Estimated by a model fitted to DFT

[ML-r²SCAN+rVV10] P63mc BeO(11-20) on F-43m BP(110): work of separation W_sep = 0.3 J/m²
[ML-r²SCAN+rVV10] bcc cesium (110) on orthorhombic CaAg (001): work of separation W_sep = 0.51 J/m²
[ML-r²SCAN+rVV10] hexagonal cadmium (0001) on silicon carbide (110) [F-43m] (remark: this method failed a lab check: work of separation): work of separation W_sep = 1.35 J/m²
[ML-r²SCAN+rVV10] sodium (110)–yttrium diboride (10−11) (aluminium diboride type) interface (remark: this method has passed no lab check, and failed one on pairs that react): work of separation W_sep = 1.01 J/m²